Estimated by a model fitted to DFT

ML-r²SCAN+rVV10 run on film of cubic zinc sulfide (110) on orthorhombic calcium titanate (001) finished: work of interfacial separation = 1 J/m2
ML-r²SCAN+rVV10 run on film of double perovskite tricalcium tungstate (010) on cubic potassium oxide (110) finished: work of interfacial separation = 1.3 J/m2
ML-r²SCAN+rVV10 run on film of orthorhombic lanthanum indate (001) on cubic strontium fluoride (110) finished: work of interfacial separation = 1.1 J/m2
ML-r²SCAN+rVV10 run on film of Cu3Au-type VIr3(110) on orthorhombic lanthanum gallate (001) (remark: this method failed a lab check: work of separation) finished: work of interfacial separation = 2.6 J/m2
ML-r²SCAN+rVV10 run on film of cubic lanthanum hafnate (110) on cubic ScPtSb(110) finished: work of interfacial separation = 0.9 J/m2
ML-r²SCAN+rVV10 run on film of hexagonal beryllium(10-10) on tetragonal barium molybdate (101) (remark: this method failed a lab check: work of separation) finished: work of interfacial separation = 1 J/m2
ML-r²SCAN+rVV10 run on Pm-3m HoHg(111) on P63/mmc NbSe2(0001) finished: work of interfacial separation = 2.3 J/m2
ML-r²SCAN+rVV10 run on film of cubic YPd3(100) on hexagonal perovskite Ba5Ta4O15(0001) (remark: this method failed a lab check: work of separation) finished: work of interfacial separation = 1.1 J/m2
ML-r²SCAN+rVV10 run on Sr(111) on Nb-ended NbB2(0001) (aluminium diboride structure) (remark: this method has passed no lab check, and failed one on pairs that react) finished: work of separation (WoS) = 1.9 J/m2
ML-r²SCAN+rVV10 run on film of cerium(111) on tungsten monoboride (110) (remark: this method has passed no lab check, and failed one on pairs that react) finished: work of separation (WoS) = 3.4 J/m2
ML-r²SCAN+rVV10 run on film of full-Heusler Co2FeSi(111) on B3 beryllium telluride (110) (remark: this method failed a lab check: work of separation) finished: work of interfacial separation = 1.9 J/m2
ML-r²SCAN+rVV10 run on P-3m1 AgScSe2(10-10) on Pnma Ca3SiO(110) finished: work of interfacial separation = 1.3 J/m2
ML-r²SCAN+rVV10 run on film of cubic SrHg(100) on tetragonal Zr2Ni(211) finished: work of interfacial separation = 2.3 J/m2
ML-r²SCAN+rVV10 run on film of cubic germanium(110) on cubic magnesium silicide (110) finished: work of interfacial separation = 1.7 J/m2
ML-r²SCAN+rVV10 run on film of tetragonal copper tungsten sulfide (001) on rhombohedral sodium azide (01-12) finished: work of interfacial separation = 0.3 J/m2
ML-r²SCAN+rVV10 run on Cmc21 K2Se3(100) on F-43m TiPtSn(110) finished: work of interfacial separation = 1.8 J/m2
ML-r²SCAN+rVV10 run on film of trigonal hafnium ditelluride (0001) on orthorhombic Pt2Ge3(001) finished: work of interfacial separation = 0.6 J/m2
ML-r²SCAN+rVV10 run on film of strontium(111) on strontium orthotitanate (001) (remark: this method failed a lab check: a work of adhesion's change between two substrates) finished: work of separation (WoS) = 0.8 J/m2
ML-r²SCAN+rVV10 run on film of hexagonal NdGa2(0001) on rhombohedral yttrium iodide (0001) (remark: this method failed a lab check: work of separation) finished: work of interfacial separation = 0.9 J/m2
ML-r²SCAN+rVV10 run on film of cubic MgAu(111) on hexagonal holmium(0001) finished: work of interfacial separation = 2.8 J/m2
ML-r²SCAN+rVV10 run on P4/mmm CoPt(100) on P6/mmm ScB2(11-20) finished: work of interfacial separation = 4.6 J/m2
ML-r²SCAN+rVV10 run on film of tetragonal tantalum phosphide (001) on tetragonal strontium tungstate (001) (remark: this method failed a lab check: work of separation) finished: work of interfacial separation = 1.8 J/m2
ML-r²SCAN+rVV10 run on film of hexagonal lanthanum bromide (10-10) on tetragonal calcium peroxide (001) finished: work of interfacial separation = 0.2 J/m2
ML-r²SCAN+rVV10 run on film of rhombohedral calcium carbonate (10-11) on rhombohedral sodium nitrate (10-11) finished: work of interfacial separation = 0.9 J/m2